ML estimates for possibly hypothetical materials (not simulated directly):

Ca2RhGa6 in C2/m; ML-r²SCAN; plasma energy ħω_p 3.97 eV